Learned estimates of DFT results for possibly hypothetical materials (not simulated directly):

1. Sc(Se₂)₂ (No. 15): ML-HSE06 hybrid DFT valence-band density-of-states effective mass 1.56 mₑ
2. TaH₆C₂O₂Br₃ (No. 2): ML-r2SCAN+rVV10 valence-band density-of-states effective mass 7.3 mₑ